{"compound": "LaIr2–ZnO (000-1) interface", "method": "ML-r2SCAN with HSE06 band edges", "remark": "this method failed a lab check", "φBn [eV]": 0.05}
{"compound": "ZrN–GaN (0001) interface", "method": "ML-r2SCAN with HSE06 band edges", "remark": "this method failed a lab check", "φBn [eV]": 1.04}
{"compound": "ZrNi on InGaP2(001)", "method": "ML-r2SCAN with HSE06 band edges", "remark": "this method failed a lab check", "φBn [eV]": 0.69}
{"compound": "LaSi2–c-BN (001) interface", "method": "ML-r2SCAN with HSE06 band edges", "remark": "this method failed a lab check", "φBn [eV]": 3.27}